Estimates from a network trained on simulations for real and hypothetical materials (not calculations)

LiZr6CuSe6 in Cmcm / ML-DFT (PBEsol) / predicted E_g: 0.0 eV
Sr3RhBi3 in C2/m, (10-3) surface / ML-r2SCAN+rVV10 / E_surf: 0.6 J/m2
monoclinic Ba9CrPd6Pt2Rh in #12 / ML-r2SCAN meta-GGA / Drude plasma energy ħΩ_p: 1.7 eV
a-Al0.46Si0.45La0.09O1.255N0.314 / ML-HSE06 hybrid DFT (remark: a learned potential made the glass) / predicted E_g (with band tails): 4.5 eV
amorphous 72.1ZrO2–9.3Al2O3–18.6TiO2 (mol%) / ML-r2SCAN meta-GGA (remark: a learned potential made the glass) / ε_s: 22
interface of KxNa1−xNbO3 (x = 0.5) with SrxPb1−xSnO3 (x = 0.5), (001) orientation, at the in-plane lattice constant of La0.5Y0.5ScO3 / an ML model of a dielectric-dependent hybrid with spin–orbit coupling (remark: this method failed a lab check) / valence band discontinuity ΔE_v (positive if higher in K0.5Na0.5NbO3): -0.4 eV
triclinic SnZr3O8 in #1, O vacancy (V_O) diffusion, ion charge: -2, path: the easiest / ML-r2SCAN on a learned potential's paths / E_mig: 0.8 eV
CZrO3 in I4/m, (110) surface / an ML model of the study of adsorption in HSE06 (starting from r2SCAN's structures) / OH adsorption energy (HSE06): 1.3 eV
monoclinic ferrous disulfide in #12 / ML-r2SCAN+rVV10 / formation enthalpy: -0.4 eV/atom
tetragonal Hf16Ti4C12N5 in #87 / ML-HSE06 hybrid DFT / predicted E_g: 0.0 eV
amorphous 30.7B2O3–48.4SiO2–20.9MgO (mol%) / ML-r2SCAN+rVV10 (remark: a learned potential made the glass) / mass density ρ_m: 2.2 g cm⁻³
NbMn2P12 in C2/c, interstitial P / ML-HSE06 hybrid DFT (remark: further charges may be stable) / charge-state transition level (1-/0) referenced to the VBM: 0.8 eV
Cr/Ga2AsSb(001) Schottky junction / ML-r2SCAN meta-GGA / areal energy density of the interface: 1.5 J/m2
fcc Co(111) on cubic HfO2(111) / ML-r2SCAN+rVV10 with HSE06 band edges (remark: this method failed a lab check) / φ_Bn: 2.0 eV
tetragonal Ra2NiScO4(110) surface in #123 / ML-r2SCAN meta-GGA / E_vac − E_VBM: 3.2 eV
cubic germanium in #227, substitutional Co atom / ML-DD-RSH-CAM (remark: further charges may be stable) / charge-state transition level (1-/0) referenced to the VBM: 0.2 eV
hexagonal VMnB in #189 / ML-r2SCAN meta-GGA / predicted E_g: 0.0 eV
orthorhombic VMnSi2Sn12 in #62 / ML-r2SCAN meta-GGA / rigidity modulus: 25 GPa
a-As16B5Te79 / ML-r2SCAN with HSE06's shift (remark: a learned potential made the glass; this method failed a lab check) / predicted Tauc band gap: 0.6 eV
tetragonal Y3CoRuCu4Si6 in #115 / ML-r2SCAN meta-GGA / Drude plasma energy ħΩ_p: 3.5 eV
cubic FeCr4Ga3(110) surface in #229 / an ML model of the study of adsorption in HSE06+D4 (starting from r2SCAN+rVV10's structures) / adsorption energy E_ads of CO calculated using HSE06 with the D4 dispersion correction: -1.9 eV
interface of Si1−xGex (x = 0.25) with Si1−xGex (x = 0.46875), (001) orientation, at the in-plane lattice constant of Ge / ML-HSE06 with spin–orbit coupling (remark: this method failed a lab check) / conduction band discontinuity ΔE_c (positive if higher in Si0.53125Ge0.46875): 0.2 eV
tetragonal Y2Mn2Te5 in #131 / ML-r2SCAN meta-GGA / effective mass of a hole (m*_h): 0.6 m0
amorphous 78HfO2-22TiO2 (mol%) / ML-r2SCAN+rVV10 (remark: a learned potential made the glass) / Young's modulus: 146 GPa
MoNi3 on InAlAs2(110) / ML-r2SCAN with HSE06 band edges (remark: this method failed a lab check) / φ_Bn: 0.5 eV
orthorhombic Fe5Si3 in #55, Fe_Si–Si_Fe double antisite, charge: 0 / ML-r2SCAN meta-GGA / E_f (close antisite pair): 1.2 eV
La6TiMn3FeGe3O21 in P-1 / ML-PBEsol+U / clamped-ion dielectric permittivity ε(∞): 5.3
NbB on CdSe(0001) / ML-r2SCAN with HSE06 band edges (remark: this method failed a lab check) / φ_Bn: -0.4 eV
F-43m InAs(110) on P-4m2 AlGaAs2(001) [zincblende (100)] / ML-r2SCAN+rVV10 (remark: this method failed a lab check) / work of separation per unit area: 0.8 J/m2
tetragonal calcium ferrate(VI) in #141 / ML-HSE06 hybrid DFT / predicted E_g: 2.9 eV
triclinic Fr4NiPtSe4 in #2 / ML-r2SCAN+rVV10 / electron band mass: 5 m0
tetragonal Ga3Ni2SnPd in #123 / ML-r2SCAN meta-GGA / Drude plasma energy ħΩ_p: 6.2 eV